At the ML-HSE06 hybrid DFT level, the (201̄) surface plane of Sb₂TeS₂ [C2/m, monoclinic] (from the bulk band edges) shows an ionization potential of 5.22 eV.